Crystal  Symmetry  System  Method  Surface energy per unit area [J m-2]
C15H9Br2NO3  P-1, #2  (010) surface  ML-r2SCAN  0.0